Learned estimates of DFT results for real and hypothetical materials:

amorphous tantalum lanthanum yttrium oxynitride (Ta₀.₆₉La₀.₂₂Y₀.₀₉O₀.₉₆₁N₀.₈₁₉) | ML-r2SCAN+rVV10 (remark: a learned potential made the glass) | density ρ: 8.06 g cm⁻³
amorphous Si18Ge25Te28Ga29 | ML-r2SCAN+rVV10 (remark: a learned potential made the glass) | density ρ: 5.02 g cm⁻³